Machine-learning estimates, not calculations

monoclinic HfO2 [P21/c], Cu on Hf's site next to Na on Hf's site / estimated hybrid DFT (HSE06) (remark: shallow levels aren't counted) / trap level E_t − E_v (-4/-3) 2.13 eV
α-aluminum oxide, Mg atom occupying an Al lattice site neighboring a Br atom occupying an O lattice site / surrogate hybrid DFT (HSE06) (remark: shallow levels aren't counted) / trap level E_t − E_v (+2/+3) 0.16 eV
Si (silicon), interstitial K atom neighboring an interstitial Cl atom / estimated hybrid DFT (HSE06) (remark: shallow levels aren't counted) / trap level E_t − E_v (+1/+2) 0.7 eV
quartz (silica) [P3221, no. 154], interstitial Fe atom neighboring a Mg atom occupying a Si lattice site / ML-estimated hybrid DFT (HSE06) (remark: shallow levels aren't counted) / trap level E_t − E_v (+1/+2) 0.57 eV
monoclinic ZrO2 [P21/c], Ge on Zr's site next to interstitial Fe / surrogate hybrid DFT (HSE06) (remark: shallow levels aren't counted) / trap level E_t − E_v (+2/+3) 1.63 eV